Every entry in this file is a machine-learned estimate of what the listed functional would return, not a calculated or measured result. Some random noise has been added.

The estimated r²SCAN value of the relaxed work of separation (impurity left on the energetically preferred surface) for the Al(111)/C49-type HfSi2(101) boundary decorated with F at 10.0 atoms per nm² (remark: not checked against measurements) is 1.2 J m-2.
Property: relaxed separation work; system: a layer of Au(111) on a substrate of scheelite-type SrMoO4(001) with an amount of Cl equivalent to 0.80 ML sandwiched between them (remark: this method failed a lab check: a work of adhesion's change between two substrates); estimated r2SCAN+rVV10 value: 0.2 J m-2.
For the separation energy per unit area (after relaxation, impurity kept on the side that minimizes the energy) for the Cr(110)/rock salt-type VC(110) interface after the addition of Zr at 4.1 atoms per nm² (remark: this method has passed no lab check, and failed one on pairs that react), the estimated r2SCAN+rVV10 value is 3.3 J m-2.
With the estimated r²SCAN functional, the impurity-modified work of separation for the TiN(001)/MnP-type NiGe(210) stack with 11.0 atoms of O per square nanometre between the layers (remark: not checked against measurements) works out to 1.2 J m-2.
At the estimated r²SCAN level, the relaxed film-substrate work of separation for the Ag(111)/Mn5Si3-type Ti5Si3(10-10) interface with B at a dose of 1.4e15 cm^-2 (remark: not checked against measurements) is 1.61 J m-2.
For Ir(111) bonded to B-terminated aluminium diboride-type VB2(0001) with 5.6 atoms/nm² of C in between (remark: not checked against measurements), we find the estimated r²SCAN work of separation (relaxed, with the impurity staying on whichever surface gives the lower energy) to be 2.29 J m-2.
In this work, the work of adhesion (energy per area to part the interface into relaxed surfaces, leaving the impurity where the energy is lower) for a layer of Al(001) on a substrate of rhenium diboride-type ReB2(10-10) with B at an areal density of 12.3 nm^-2 sandwiched between them (remark: not checked against measurements) at the estimated r²SCAN level is 2.7 J m-2.
Density functional theory with estimated r2SCAN+rVV10 puts the relaxed work of separation for Tl(0001) bonded to aluminium diboride-type MgB2(10-11) with a sheet density of 3.7e14 P atoms per cm² in between (remark: this method has passed no lab check, and failed one on pairs that react) at 0.81 J m-2.
Estimated r2SCAN+rVV10 relaxed work of separation (impurity left on the energetically preferred surface) for Ti-terminated 211 MAX-type Ti2AlC(0001) covered first with Cl at 7.1 atoms per nm² and then with Pt(111) (remark: this method has passed no lab check, and failed one on pairs that react): 0.20 J m-2.
Here the relaxed adhesion energy (work per area to split the interface, minimized over which surface keeps the impurity) for the Mo(110)/Ti-terminated aluminium diboride-type TiB2(0001) interface with 1/4 ML of F (remark: this method has passed no lab check, and failed one on pairs that react) is given by estimated r2SCAN+rVV10 as 3.5 J m-2.
